Compound & Space group & Theory & B0 [GPa] \\
\hline
Ba₃MnPu₂O₉ & P3̄m1 & ML-r2SCAN+U & 124 \\
Ca₄Mg₄NiSb₅ & Cmmm & ML-r²SCAN & 46.2 \\